Estimates, from a fitted model

For each compound: ML-estimated longitudinal sound velocity [km/s]; ML-estimated thermal conductivity κ [W/(m K)]; ML-estimated modulus of elasticity [GPa]
CaMg2Sb1.8As0.2, 4.51 3.93 70
TbGeTe3, 2.83 0.98 41.2
PrCd2Sb2, 3.46 1.91 60
BaFe2As0.22P1.78, 5.1 3.50 133
Cu2Ga0.04Ge0.96Se3, 3.61 1.61 56
RuV2O7, 5.6 3.88 84
Ba3Cr2(SiO4)3, 6.0 2.88 137
SiGaTe3 (R-3), 2.98 1.06 40.2
AlGeTe3, 3.00 1.05 40.8
Ca5Pd2Sb6 (Pbam), 3.93 10.7 64
GdAgCdP2, 4.23 1.73 92
Eu3BiAs, 3.12 1.25 60
P0.2V1.8O5, 6.3 2.97 102
Lu3Si2, 4.48 6.6 150
DyNbFe, 4.07 5.3 87
Si0.94Ge0.06C1.017Te0.015, 11.4 101 404
Cs2AgPb2Br7, 2.20 0.207 17.6
La1.6Y0.4N2.931, 5.4 2.32 138
Er5Zr3Ru16P12, 5.9 8.1 246
TaNi2OF7, 5.00 2.01 106
KCoAs, 3.72 5.9 42.9
Cr0.6Mn0.4Te, 3.48 2.09 52
Ba0.42Ni4Te9.7Sn2.3, 3.27 3.21 57
ZrRhIn, 4.68 9.3 126